Rough figures, taken from calculations and perturbed at random

## fluorite CaF2, F vacancy
approximate HSE06 results
transition level below conduction band (+1/0): 2.11 eV

## monoclinic HfO2, Y substituting for Hf with Nb at a site normally held by Hf as its nearest neighbour
approximate HSE06 results
energy lowering upon pairing, Nb_Hf(0) + Y_Hf(-1) → Nb_Hf–Y_Hf(-1): -0.33 eV

## sapphire (Al2O3), N at an O site next to a missing Al atom
approximate HSE06 results
remark: N_O–v_Al(+2) can rearrange into a lower defect; N_O–v_Al(+1) can rearrange into a lower defect; N_O–v_Al can rearrange into a lower defect
thermodynamic charge transition level (+2/+1) from the valence band: 1.68 eV

## HfZrO4 [Pc], W on Hf's site next to a vacancy of O, an ordered alloy
approximate HSE06 results
remark: some electrons of W_Hf–v_O(-3) may be the host's own; some electrons of W_Hf–v_O(-4) may be the host's own
(-3/-4) level measured from the valence band maximum: 5.45 eV

## 4H-SiC, F_C-Sc_Si pair
approximate HSE06 results
energy gain upon F_C(+1) + Sc_Si(-1) → F_C–Sc_Si(0): 2.15 eV

## wurtzite GaN [P63mc], Li on the Ga site beside Ca in place of one Ga atom
approximate HSE06 results
binding energy with the Fermi level at the conduction band's bottom: -0.83 eV

## ZnTe, Ti(Zn) diffusing via V(Zn) [0], zinc-blende
approximate HSE06 results
energy barrier for diffusion (excluding formation) (in all three dimensions): 1.59 eV

## wurtzite AlN, Zr on interstitial sites in the +4 charge state
approximate HSE06 results
remark: In r2SCAN a form with the displaced host atom further from the guest, or the host further rearranged, lies up to 0.6 eV below the lowest compact form
migration energy (within the (0 0 1) plane): 2.2 eV

## AlAs [F-43m], +1 state of As-site N with an adjacent As vacancy, zinc-blende
approximate HSE06 results
hopping barrier for long-range diffusion (in all three dimensions): 2.53 eV

## GaP, +3 state of diffusing La interstitials, zinc-blende
approximate HSE06 results
hopping barrier for long-range diffusion (in all three dimensions): 0.59 eV

## monoclinic ZrO2, Ta substituting for Zr with a single Cl atom replacing O as its nearest neighbour
approximate HSE06 results
charge-conserving binding energy for Cl_O(-1) + Ta_Zr(0) + e⁻ → Cl_O–Ta_Zr(-2): 1.03 eV

## MgO [Fm-3m], Pt interstitial, q = +2, rock-salt
approximate HSE06 results
migration barrier (in all three dimensions): 1.1 eV

## cubic BN, missing N atom
approximate HSE06 results
remark: v_N can rearrange into a lower defect
ε(+1/0) above the valence band maximum: 4.43 eV

## hexagonal La2O3, Si at a site normally held by La as a nearest neighbour of the F_O substitutional defect
approximate HSE06 results
complex binding energy with E_F at the host's own trapped hole's level: 0.17 eV

## BeO, interstitial Mo atom [+2], wurtzite, unpaired electrons: 2
approximate r2SCAN results
migration barrier (within the (0 0 1) plane): 1.47 eV

## tungstenite (WS2) [P63/mmc], Ti on W's site
approximate HSE06 results
0/-1 thermodynamic level below the CBM: 1.39 eV

## β-Ga2O3, complex of a tin atom occupying a gallium site and substitutional zirconium on the gallium sublattice
approximate HSE06 results
remark: at or just beyond a band edge in HSE06
energy of the +2/0 transition above the valence band top: 4.76 eV

## diamond cubic Si [Fd-3m], complex of N replacing a Si atom and substitutional Zn on the Si sublattice
approximate HSE06 results
0/-1 thermodynamic level (from VBM): 0.1 eV

## hafnon (HfSiO4), silicon atom occupying a hafnium site beside an Al_Si substitution
approximate HSE06 results
remark: Al_Si–Si_Hf(+1) can rearrange into a lower defect; Al_Si–Si_Hf can rearrange into a lower defect; the host may rearrange around Al_Si–Si_Hf(+1); the host may rearrange around Al_Si–Si_Hf(+2)
transition level for +2/+1 relative to the VBM: 0.81 eV

## diamond-cubic Ge [Fd-3m], In-on-Ge substitution and one Sb atom in place of a host Ge atom on neighbouring sites
approximate HSE06 results
binding energy (positive if they attract) (Fermi level at the valence band's top): 0.41 eV

## α-quartz SiO2, C_O-P_Si pair
approximate HSE06 results
binding energy of the +1 complex: 0.8 eV

## bcc Nb, vacancy-mediated Ru_Nb (V_Nb partner)
approximate r2SCAN results
migration energy (in all three dimensions): 1.5 eV

## rutile SnO2 [P42/mnm], complex of gallium replacing a tin atom and substitutional antimony on the tin sublattice
approximate HSE06 results
(+1/0) level measured from the valence band maximum: 0.5 eV

## GeO2 [P42/mnm], nitrogen migration by the interstitial mechanism, rutile, charge -1
approximate HSE06 results
activation energy for migration (in all three dimensions): 2.44 eV